Y6NiAg5 [Cmmm, orthorhombic] / ML-DFT (r2SCAN) / −ε′/ε″ (633 nm) 0.46
Cr11MoSn6 [P-31m, trigonal] / ML-DFT (r2SCAN) / net magnetization 0.014 T